Formula & Symmetry & Theory & Hole effective mass [m₀] \\
\hline
Ga$_6$Zn$_2$Si$_3$Te$_{15}$S$_2$ & No. 81 & ML-r²SCAN+rVV10 & 0.7 \\
Sr$_2$NaSbO & No. 123 & ML-r²SCAN+rVV10 & 0.24 \\